Surrogate-model predictions

Calculations on R-3c Zr3O(0001) on Im-3m Na(100) with ML-r2SCAN+rVV10 yield an interface separation energy of 1.18 J/m².
With ML-r2SCAN+rVV10, we obtain for dihafnium sulfide (0001)/Ir3Ge7(110) an interface separation energy of 3.7 J/m².
Calculations on lanthanum copper oxysulfide (102)/silver indium sulfide (110) with ML-r2SCAN+rVV10 yield an interface separation energy of 0.88 J/m².
With ML-r2SCAN+rVV10, we obtain for tungsten monoboride (001)/copper niobium selenide (110) (remark: this method failed a lab check: work of separation) an interface separation energy of 1.11 J/m².
With ML-r2SCAN+rVV10, we obtain for PtIn2(110)/titanium digermanide (010) an interface separation energy of 1.84 J/m².
With ML-r2SCAN+rVV10, we obtain for Fm-3m HgF2(110) on Fm-3m K2Pt(110) an interface separation energy of 1.78 J/m².
Calculations on Nb2AlC(0001)/Ga4GeO8(20-1) with ML-r2SCAN+rVV10 (remark: this method failed a lab check: work of separation) yield an interface separation energy of 3.85 J/m².
With ML-r2SCAN+rVV10, we obtain for F-43m BeSe(100) on C2221 Y3TaO7(010) an interface separation energy of 1.51 J/m².
Calculations on MgAg(100)/rhodium silicide (100) with ML-r2SCAN+rVV10 yield an interface separation energy of 2.52 J/m².
Calculations on I4/mmm Sr4As2O(001) on P4/mmm K2PtCl4(001) with ML-r2SCAN+rVV10 yield an interface separation energy of 0.47 J/m².
With ML-r2SCAN+rVV10, we obtain for copper(111)/niobium-germanium(111) an interface separation energy of 3.43 J/m².
Calculations on hafnium dodecaboride (100)/sodium magnesium fluoride (010) with ML-r2SCAN+rVV10 (remark: this method failed a lab check: work of separation) yield an interface separation energy of 1.11 J/m².
Calculations on NbAu2(10-11)/hafnium disilicide (021) with ML-r2SCAN+rVV10 yield an interface separation energy of 2.9 J/m².
With ML-r2SCAN+rVV10, we obtain for Os(0001) on HfO2(100) (polar orthorhombic hafnia structure) (remark: this method failed a lab check: a work of adhesion's change between two substrates) a work of interfacial separation per unit area of 1.74 J/m².
With ML-r2SCAN+rVV10, we obtain for the cadmium fluoride (111)/titanium nitride (001) interface (remark: this method failed a lab check: a work of adhesion's change between two substrates) a work of interfacial separation per unit area of 1.13 J/m².
With ML-r2SCAN+rVV10, we obtain for AlO2H(100)/Sr2ZnN2(001) an interface separation energy of 0.89 J/m².
With ML-r2SCAN+rVV10, we obtain for hexagonal cobalt(0001)/lanthanum hafnate (110) (remark: this method failed a lab check: work of separation) an interface separation energy of 0.83 J/m².
Calculations on Ta5N6(10-10)/HoMg(100) with ML-r2SCAN+rVV10 yield an interface separation energy of 4.47 J/m².
Calculations on chrome carbide (001)/NdCd(110) with ML-r2SCAN+rVV10 yield an interface separation energy of 3.21 J/m².
With ML-r2SCAN+rVV10, we obtain for Fm-3m MgS(100) on Pm-3m BaSnO3(100) an interface separation energy of 0.95 J/m².
With ML-r2SCAN+rVV10, we obtain for LiZn(111)/Bi4Se3(0001) an interface separation energy of 1.02 J/m².
With ML-r2SCAN+rVV10, we obtain for Fm-3m LaBi(100) on Pnnm Pd2B(110) an interface separation energy of 1.68 J/m².
With ML-r2SCAN+rVV10, we obtain for V3B4(001)/FeAl3Si2(001) an interface separation energy of 4.55 J/m².
Calculations on P-3m1 Ni2In3(0001) on Pnma MoO3(100) with ML-r2SCAN+rVV10 (remark: this method failed a lab check: work of separation) yield an interface separation energy of 0.84 J/m².
Calculations on the sodium tantalate (001)/copper(001) interface with ML-r2SCAN+rVV10 (remark: this method failed a lab check: a work of adhesion's change between two substrates) yield a work of interfacial separation per unit area of 0.89 J/m².
Calculations on V3Sb(111)/magnesium chloride (0001) with ML-r2SCAN+rVV10 (remark: this method failed a lab check: work of separation) yield an interface separation energy of 0.45 J/m².
With ML-r2SCAN+rVV10, we obtain for copper dialuminide (211)/titanium nitride (100) an interface separation energy of 1.45 J/m².
With ML-r2SCAN+rVV10, we obtain for LuRh2(110)/lutetium pyrosilicate (110) (remark: this method failed a lab check: work of separation) an interface separation energy of 1.42 J/m².
Calculations on Pm-3m TmMg(100) on Fm-3m K2S(111) with ML-r2SCAN+rVV10 (remark: this method failed a lab check: work of separation) yield an interface separation energy of 0.47 J/m².
With ML-r2SCAN+rVV10, we obtain for Fm-3m Au(111) on P-3m1 Ho2O2Se(01-11) (remark: this method failed a lab check: work of separation) an interface separation energy of 0.91 J/m².
With ML-r2SCAN+rVV10, we obtain for P63/mmc Ta2AlC(0001) on R-3m NaErS2(0001) (remark: this method failed a lab check: work of separation) an interface separation energy of 0.67 J/m².
Calculations on nickel monosilicide (001)/PdCoO2(01-12) with ML-r2SCAN+rVV10 yield an interface separation energy of 2.47 J/m².